Machine-learning estimates, not calculations

formula & system & method & remark & -1/-2 ionization level above the VBM [eV] \\
\hline
polar orthorhombic HfO2 & O vacancy paired with interstitial Mn & ML-estimated HSE06 & shallow levels aren't counted & 5.33 \\